Machine-learning estimates, not calculations

Compound & Theory & Remark & W$_{sep}$ [J/m²] \\
\hline
cubic SrF$_2$(110) on a hexagonal YCuO$_2$(11$\bar{2}$0) substrate & surrogate r2SCAN+rVV10 & - & 0.96 \\
Pm-3m SrTiO3(110) on P-4m2 InGaP2(112) [zincblende (110)] & surrogate r2SCAN+rVV10 & - & 1.22 \\
rhombohedral RbLuO$_2$(0001) on an orthorhombic SiSe$_2$(100) substrate & surrogate r2SCAN+rVV10 & - & 0.18 \\
cubic MgAu(111) on a hexagonal YSi$_2$(10$\bar{1}$1) substrate & surrogate r2SCAN+rVV10 & - & 1.71 \\
cubic Au(110) on an orthorhombic BiInO$_3$(100) substrate & surrogate r2SCAN+rVV10 & this method failed a lab check: work of separation & 1.08 \\
I4/mmm In(110) on P63/mmc Ho(10-11) & surrogate r2SCAN+rVV10 & - & 2.33 \\
hexagonal Dy(10$\bar{1}$0) on a SiC(110) (F$\bar{4}$3m) substrate & surrogate r2SCAN+rVV10 & this method failed a lab check: work of separation & 3.41 \\
P6/mmm YSi2(10-11) on P-3m1 PtTe2(0001) & surrogate r2SCAN+rVV10 & - & 0.67 \\
orthorhombic V$_2$B$_3$(010) on an orthorhombic HfSi(001) substrate & surrogate r2SCAN+rVV10 & - & 3.65 \\
cubic V$_3$Sb(111) on a tetragonal HfO$_2$(101) substrate & surrogate r2SCAN+rVV10 & this method failed a lab check: work of separation & 2.11 \\
Pm-3m LaPb3(100) on R-3m CuGaO2(11-20) & surrogate r2SCAN+rVV10 & this method failed a lab check: work of separation & 1.77 \\
hexagonal Pd$_2$Si(11$\bar{2}$1) on a rhombohedral HgIn(01$\bar{1}$2) substrate & surrogate r2SCAN+rVV10 & - & 1.79 \\